Estimates, from a fitted model

For each compound: ML-estimated static dielectric constant; ML-estimated melting point [K]; ML-estimated band gap [eV]
NaLuIn<sub>6</sub>As<sub>2</sub>S<sub>8</sub>: 14, 1290, 2.0
Cr4Ge3S12: 11, 1240, 1.3
NiWSe<sub>4</sub> [P2/c]: 18, 1174, 0.41
SrMoP<sub>2</sub>O<sub>8</sub>: 9, 1383, 1.8
BaGe<sub>3</sub>SnS<sub>9</sub>: 10, 1125, 2.9
Y2Te5O13: 22, 1213, 3.6
Sr<sub>4</sub>Y<sub>2</sub>Ca<sub>6</sub>O<sub>13</sub>: 14, 2384, 5.8
MnSbO<sub>3</sub>: 18, 1478, 2.5
Ba3DyRhO6: 16, 1989, 2.3
DyTeInO<sub>6</sub>: 12, 2004, 3.9
Te<sub>0.08</sub>S<sub>0.92</sub>: 7.7, 427, 2.3
Yb0.98Ba2Sm0.02Ce0.018NbO6.04: 34, 2529, 3.9
K<sub>1.8</sub>Cs<sub>0.2</sub>CaC<sub>2</sub>O<sub>6</sub>: 6.7, 1146, 6.5
LiGaTi2O6: 22, 1571, 3.7
Ca<sub>2</sub>MnRh<sub>2</sub>S<sub>7</sub>: 14, 1301, 1.1
LaBaAlO<sub>4</sub> [P2<sub>1</sub>2<sub>1</sub>2<sub>1</sub>]: 19, 2003, 5.9